Estimated by a model fitted to DFT

Crystal & Functional & Work of interfacial separation [J/m²] \\
\hline
LaGa2(0001) [P6/mmm]/Ca(111) [Fm-3m] interface & surrogate r2SCAN+rVV10 & 1.9 \\
Ni(100) [Fm-3m]/Bi2Ru2O7(111) [Fd-3m] interface & surrogate r2SCAN+rVV10 & 2.6 \\
I4/mcm TlInTe2(110) on Fm-3m SrF2(110) & surrogate r2SCAN+rVV10 & 0.4 \\
RuAl(110) [Pm-3m]/NiSi2(110) [Fm-3m] interface & surrogate r2SCAN+rVV10 & 4.1 \\